Surrogate-model predictions

## 4H-SiC, complex of germanium substituting for silicon and interstitial hydrogen
surrogate HSE06 results
remark: shallow levels aren't counted
transition level for +1/-1 relative to the VBM: 1.85 eV

## baddeleyite-type HfO$_{2}$, interstitial vanadium atom adjacent to substitutional Be on the Hf site
ML-estimated hybrid DFT (HSE06) results
remark: shallow levels aren't counted
transition level above valence band (+1/0): 3.33 eV